Estimated by a model fitted to DFT

| Formula | Functional | Work of separation [J/m²] |
|---|---|---|
| Im-3m Cs(100) on Pm-3m TbHg(111) | surrogate r2SCAN+rVV10 | 0.69 |